These calculated values have been blurred a little, so none is exact

According to approximate r2SCAN, S(i)(-2) in θ-Al2O3 has a hopping barrier for long-range diffusion (along [0 1 0]) of 2.23 eV.